crystal  method  remark  estimated Tauc optical gap [eV]
amorphous Si90Ta10 oxynitride with 63% N  ML-r2SCAN with HSE06's shift  a learned potential made the glass; this method failed a lab check  3.74
amorphous Co91B5Al4 oxide  ML-r2SCAN with HSE06's shift  a learned potential made the glass; this method failed a lab check  3.66
amorphous As6S66Se28  ML-r2SCAN with HSE06's shift  a learned potential made the glass; this method failed a lab check  2.03
melt-quenched amorphous Ge9Te91 (at.%)  ML-r2SCAN with HSE06's shift  a learned potential made the glass; this method failed a lab check  0.51
melt-quenched amorphous (HfO2)0.84(ZrO2)0.12(BaO)0.04  ML-r2SCAN with HSE06's shift  a learned potential made the glass; this method failed a lab check  5.40
melt-quenched amorphous Si0.91Mg0.05B0.04O0.99N0.63  ML-r2SCAN with HSE06's shift  a learned potential made the glass; this method failed a lab check  5.30
melt-quenched amorphous Si27As14Se36S23 (at.%)  ML-r2SCAN with HSE06's shift  a learned potential made the glass; this method failed a lab check  2.32
amorphous Te89Ba11 oxide  ML-r2SCAN with HSE06's shift  a learned potential made the glass; this method failed a lab check  3.58
melt-quenched amorphous Ag2As13Te61S24 (at.%)  ML-r2SCAN with HSE06's shift  a learned potential made the glass; this method failed a lab check  0.60
melt-quenched amorphous (Al2O3)0.25(BaO)0.462(HfO2)0.287  ML-r2SCAN with HSE06's shift  a learned potential made the glass; this method failed a lab check  5.36
amorphous Al47Hf28Si25 oxynitride with 85% N  ML-r2SCAN with HSE06's shift  a learned potential made the glass; this method failed a lab check  3.67
amorphous As23Zn11Te66  ML-r2SCAN with HSE06's shift  a learned potential made the glass; this method failed a lab check  0.70
melt-quenched amorphous Si36Sb16Se20S28 (at.%)  ML-r2SCAN with HSE06's shift  a learned potential made the glass; this method failed a lab check  1.53
melt-quenched amorphous (Y2O3)0.7(B2O3)0.13(Bi2O3)0.09(Nb2O5)0.08  ML-r2SCAN with HSE06's shift  a learned potential made the glass; this method failed a lab check  4.20
melt-quenched amorphous (B2O3)0.68(P2O5)0.16(La2O3)0.16  ML-r2SCAN with HSE06's shift  a learned potential made the glass; this method failed a lab check  6.89
melt-quenched amorphous (Ta2O5)0.336(Nb2O5)0.191(HfO2)0.26(GeO2)0.214  ML-r2SCAN with HSE06's shift  a learned potential made the glass; this method failed a lab check  4.49
amorphous Al22In24Se54  ML-r2SCAN with HSE06's shift  a learned potential made the glass; this method failed a lab check  1.59
melt-quenched amorphous Si0.83Mg0.17O1.45N0.26  ML-r2SCAN with HSE06's shift  a learned potential made the glass; this method failed a lab check  5.97
melt-quenched amorphous Ge15Te64Se21 (at.%)  ML-r2SCAN with HSE06's shift  a learned potential made the glass; this method failed a lab check  0.73
melt-quenched amorphous (TeO2)0.749(Nb2O5)0.17(ZrO2)0.082  ML-r2SCAN with HSE06's shift  a learned potential made the glass; this method failed a lab check  3.62
amorphous Al78Hf15Zr7 oxide  ML-r2SCAN with HSE06's shift  a learned potential made the glass; this method failed a lab check  5.75
melt-quenched amorphous (TeO2)0.919(B2O3)0.081  ML-r2SCAN with HSE06's shift  a learned potential made the glass; this method failed a lab check  3.58
melt-quenched amorphous Hf0.67Si0.33O1.83N0.12  ML-r2SCAN with HSE06's shift  a learned potential made the glass; this method failed a lab check  5.03
amorphous Ba49Zr33Si18 oxide  ML-r2SCAN with HSE06's shift  a learned potential made the glass; this method failed a lab check  5.27